Approximate values from a learned model for possibly hypothetical materials.

With ML-r2SCAN+rVV10, we obtain for Ag(111)/AlN(112̄0) (wurtzite type) (remark: this method failed a lab check) a work of separation of 1.19 J/m².

With ML-r2SCAN+rVV10, we obtain for V₂AlC(0001) [P6₃/mmc] deposited on CoS₂(100) [Pa3̄] (remark: this method failed a lab check) a work of separation of 3.84 J/m².

Calculations on Ca2Hf3SnO10 [R3m] (at 300 K) with ML-DFT (r2SCAN) yield an isotopically pure lattice thermal conductivity of 3.12 W/(m K).

Calculations on ML PtSe₂ contacted by Cd(101̄0) with ML-r2SCAN+rVV10 with HSE06 band edges (remark: this method failed a lab check) yield an electron barrier of 0.68 eV.

With ML-r2SCAN+rVV10, we obtain for Ta₃ReHgBiS₉O₄ [P1, no. 1] a shear modulus of 23.5 GPa.

With ML-DFT (r2SCAN), we obtain for Ba₃ZrO₅(310) surface [C2, no. 5] an ionization energy of 3.44 eV.

Calculations on Li₃Ca₃AlAs₄ [P4/mmm, no. 123] with ML-hybrid DFT (HSE06) yield a shear modulus of 37.0 GPa.

With ML-DFT (r2SCAN), we obtain for Y2PdCu3 [Fmmm] a phonon-limited resistivity at 300 K of 20.6 μΩ cm.

With ML-r2SCAN+rVV10, we obtain for Mg₃SiSe₂S₂(1̄11) surface [P1̄, no. 2] an ionization energy of 4.67 eV.

Calculations on amorphous SiO2/HfO2 with an oxide layer of 75% V and 25% B with ML-DFT (r2SCAN) (remark: a learned potential made the glass; this method failed a lab check; the HfO2 is largely crystalline) yield a threshold shift of -0.206 V.

With ML-r2SCAN+rVV10, we obtain for As₂Ge₂S(100) surface [C2/m, no. 12] (from the bulk band edges) an ionization energy of 4.99 eV.

With ML-DFT (r2SCAN), we obtain for amorphous La66Si34 oxynitride with 24% N (remark: a learned potential made the glass) a formation energy of -2.93 eV/atom.

With ML-r2SCAN+rVV10, we obtain for Pnma TiSi(110) on Fm-3m Li2O(111) (remark: this method failed a lab check) a work of separation of 0.81 J/m².

Calculations on Na₁₂ZnNb₁₄O₄₂ [P1, no. 1] with ML-DFT (r2SCAN) yield an electronic permittivity by r2SCAN of 4.60.

Calculations on a titanium atom occupying a tantalum lattice site (Ti_Ta) in Ta₉VO₂₅ [I4̄, no. 82] (at the allowed chemical potentials that minimize its formation energy) with ML-r2SCAN with HSE06 band edges (remark: further charges may be stable) yield a formation energy with Fermi level in mid gap of 0.64 eV.

Calculations on Th₁₂Zr₃Mn₄₆Ge [P3̄m1, no. 164] with ML-DFT (r2SCAN) yield an estimated band gap of 0.00 eV.

With ML-DFT (r2SCAN), we obtain for HfRh₄Ga₃ [P4/mmm, no. 123] a shear modulus of 69 GPa.

With an ML model of a dielectric-dependent hybrid + SOC, we obtain for the β-(In₀.₁₂₅Ga₀.₈₇₅)₂O₃/β-(Al₀.₆₂₅Ga₀.₃₇₅)₂O₃ heterojunction on β-AlGaO₃(010) (remark: this method failed a lab check) an electron barrier from the first layer into the second of 1.68 eV.

With ML-r2SCAN+rVV10 with HSE06 band edges, we obtain for the AgCu₂PS₄(110) [Pmn2₁]/SnO₂(101) [P4₂/mnm] heterojunction a valence offset (film less substrate) of 2.31 eV.

With ML-r2SCAN+rVV10, we obtain for Cs₄NiPdBiP₃ [Amm2, no. 38] a hole mass of 1.54 m_e.

With ML-PBEsol + SOC, we obtain for Ta₃Mn₃SiNi [P6₃22, no. 182] a phonon-limited resistivity at 300 K of 129 μΩ cm.

With ML-DFT (r2SCAN), we obtain for Sr₃CaMg₈Sc₈N₁₆ [P2₁, no. 4] a shear modulus of 71 GPa.

Calculations on SrMgAu [Pnma, no. 62] with ML-DFT (r2SCAN) yield a shear modulus of 18.6 GPa.

With ML-r2SCAN with HSE06 band edges, we obtain for W on Ta's site in LuTaO4 [P2/c] (in the growth that favours it most) (remark: further charges may be stable) a formation energy with Fermi level in mid gap of -0.39 eV.